Estimated by a model fitted to DFT

When I on C's site next to interstitial Ni in 4H-SiC (P63mc) is calculated with surrogate HSE06, the binding energy of the complex for I_{C} (q = +1) + Ni_{i} (q = 0) ⇌ (I_{C}-Ni_{i}) (q = +1) (energy cost of separating the pair) is 0.85 eV.

We ran ML-predicted HSE06 on a N_{O}-Sb_{Sn} pair in α-SnO (P4/nmm, No. 129) and found that its binding energy of the complex for N_{O} (q = -1) + Sb_{Sn} (q = +1) ⇌ (N_{O}-Sb_{Sn}) (q = 0) (energy cost of separating the pair) is 0.43 eV.

We ran ML-estimated HSE06 on a Se_{O}-Cu_{i} pair in cubic Y2O3 and found that its binding energy of the complex for E_F = E_v + E_g/2 (energy cost of separating the pair) is 0.52 eV.

When C on Si's site next to O on Ge's site in zinc-blende SiGe (F-43m) (an ordered alloy) is calculated with estimated HSE06, the binding energy of the complex for n-type limit, E_F = E_c (energy cost of separating the pair) is 0.84 eV.

When substitutional P on the Si site complexed with a vanadium interstitial defect in quartz (SiO2) (P3221, No. 154) is calculated with surrogate HSE06, the binding energy of the complex for neutral pair from neutral constituents (energy cost of separating the pair) is 2.54 eV.

When an As_{N}-Cd_{Al} pair in wurtzite AlN (P63mc, No. 186) is calculated with ML-HSE06, the binding energy of the complex for As_{N} (q = +3) + Cd_{Al} (q = +1) ⇌ (As_{N}-Cd_{Al}) (q = +4) (energy cost of separating the pair) is 2.61 eV.

We ran ML-HSE06 on interstitial H next to interstitial O in zinc-blende CdTe (F-43m) and found that its binding energy of the complex for H_{i} (q = -1) + O_{i} (q = 0) ⇌ (H_{i}-O_{i}) (q = -1) (energy cost of separating the pair) is 0.23 eV.

We ran estimated HSE06 on a Li_{Zr}-Na_{Zr} pair in monoclinic ZrO2 and found that its binding energy of the complex for neutral pair from neutral constituents (energy cost of separating the pair) is 2.04 eV.

When a C_{Al}-Fe_{i} pair in α-Al2O3 (R-3c, No. 167) is calculated with ML-HSE06, the binding energy of the complex for C_{Al} (q = -3) + Fe_{i} (q = 0) + e⁻ ⇌ (C_{Al}-Fe_{i}) (q = -4) (energy cost of separating the pair) is 3.29 eV.

We ran surrogate HSE06 on Si on In's site next to interstitial Fe in InGaZnO4 (P2/m) (an ordered alloy) and found that its binding energy of the complex for Si_{In} (q = +1) + Fe_{i} (q = +2) ⇌ (Si_{In}-Fe_{i}) (q = +3) (energy cost of separating the pair) is -0.04 eV.

When a Ti_{In}-Zn_{In} pair in zinc-blende InP is calculated with ML-HSE06, the binding energy of the complex for neutral pair from neutral constituents (energy cost of separating the pair) is 1.33 eV.

When a B_{Ga}-F_{i} pair in zinc-blende GaAs (F-43m, No. 216) is calculated with ML-estimated HSE06, the binding energy of the complex for E_F = E_v + E_g/2 (energy cost of separating the pair) is 0.08 eV.

We ran ML-estimated HSE06 on a W_{Ga}-V_{O} pair in monoclinic Ga2O3 and found that its binding energy of the complex for neutral pair from neutral constituents (energy cost of separating the pair) is 0.46 eV.

When a V_{La}-V_{La} pair in rhombohedral perovskite LaAlO3 is calculated with ML-HSE06, the binding energy of the complex for V_{La} (q = -2) + V_{La} (q = -2) ⇌ (V_{La}-V_{La}) (q = -4) (energy cost of separating the pair) is 0.24 eV.

When a Ge_{Zr}-Ti_{Hf} pair in ordered Hf0.5Zr0.5O2 (Pc, No. 7) (atomically ordered alloy) is calculated with ML-HSE06, the binding energy of the complex for Ge_{Zr} (q = 0) + Ti_{Hf} (q = -1) ⇌ (Ge_{Zr}-Ti_{Hf}) (q = -1) (energy cost of separating the pair) is 0.16 eV.

We ran estimated HSE06 on a B_{C}-Ca_{C} pair in cubic diamond (C) and found that its binding energy of the complex for neutral pair from neutral constituents (energy cost of separating the pair) is 3.38 eV.